Approximate values: calculated results with some random noise added.

Next is Ptᵢ migration in ordered ferroelectric Hf₀.₅Zr₀.₅O₂ (charge state 0), where approximate DFT-r2SCAN puts the migration barrier height along [1 0 0] at 0.71 eV.
Going by approximate DFT-HSE06, the migration barrier height along [0 0 1] for Niᵢ migration in α-quartz germanium dioxide (charge state +2, unpaired electrons: 2) should be 0.12 eV.
Our approximate DFT-HSE06 estimate of the migration barrier height along [0 0 1] for Pᵢ migration in zircon-type hafnium silicate (charge state +5) (remark: r2SCAN's barrier changed by -0.31 eV from the smaller supercell to the larger, so it may not be converged in the cell's size; In r2SCAN a form with the displaced host atom further from the guest, or the host further rearranged, lies up to 0.6 eV below the lowest compact form) is 1.53 eV.
The short answer is that the approximate DFT-r2SCAN migration barrier height along [0 0 1] for Zrᵢ migration in zircon-type hafnium silicate (charge state +4) is about 1.0 eV.
Applied to Au migration by the interstitial mechanism in BeO (P63mc, wurtzite, charge +1), approximate DFT-HSE06 gives the barrier to migration along the (0 0 1) plane as about 1.20 eV.
According to approximate DFT-r2SCAN, the migration barrier height along [0 0 1] for interstitial vanadium diffusion in corundum alumina (charge state +2, unpaired electrons: 3) equals about 3.46 eV.
As for migration of the In_Ca–V_Ca pair in fluorite-type calcium fluoride (charge state -1), the three-dimensional migration energy with approximate DFT-r2SCAN comes out at about 2.1 eV.
This section concerns Pdᵢ migration in bulk 2H-molybdenum disulfide (charge state 0), whose barrier to migration along the (0 0 1) plane in approximate DFT-r2SCAN is 0.64 eV.
Note that the approximate DFT-r2SCAN three-dimensional migration energy for migration of the Na_Ca–V_Ca pair in fluorite-type calcium fluoride (charge state -3) (remark: The guest and the vacancy have formal charges of one sign, so they may repel, and be kept together only by the definition) is about 1.42 eV.
System: Mnᵢ migration in cuprite cuprous oxide (charge state +1, unpaired electrons: 4) (remark: In r2SCAN a form with the displaced host atom further from the guest, or the host further rearranged, lies up to 0.3 eV below the lowest compact form); functional: approximate DFT-r2SCAN; three-dimensional migration energy: about 0.93 eV.
For Zn migration by the interstitial mechanism in SiC (P63mc, 4H, charge +2), we find the approximate DFT-r2SCAN barrier to migration along the (0 0 1) plane to be 1.68 eV.
We report the approximate DFT-HSE06 migration barrier height along [0 0 1] for Kᵢ migration in α-quartz germanium dioxide (charge state +1) as 0.11 eV.
Approximate DFT-r2SCAN migration barrier height along [0 1 0] for Cu migration by the vacancy mechanism in NiSi (Pnma, orthorhombic, on Ni's site, paired with a vacancy of Ni): 2.2 eV.
The approximate DFT-r2SCAN functional places the three-dimensional migration energy for migration of the N_Se–V_Se pair in ZnSe (zinc selenide) (charge state -1) at 2.68 eV.
With approximate DFT-r2SCAN, the migration barrier height along [1 2 1̄] for Tiᵢ migration in rhombohedral lanthanum aluminate (charge state +2) (remark: At the highest saddle the closed shell isn't the lowest electronic state; If the spin changes on the way, to 2 unpaired electrons, the barrier in r2SCAN could be as low as 0.64 eV; If the spin changes on the way, to 2 unpaired electrons, the barrier in HSE06 could be as low as 0.59 eV) is 1.08 eV.
With the approximate DFT-HSE06 functional, the migration barrier height along [1 0 0] for Inᵢ migration in ordered ferroelectric Hf₀.₅Zr₀.₅O₂ (charge state +3) (remark: r2SCAN's barrier changed by +0.40 eV from the smaller supercell to the larger, so it may not be converged in the cell's size) works out to 1.72 eV.
According to approximate DFT-r2SCAN, the barrier to migration along the (0 0 1) plane for Cᵢ migration in bulk 2H-tungsten disulfide (charge state 0) equals 2.44 eV.
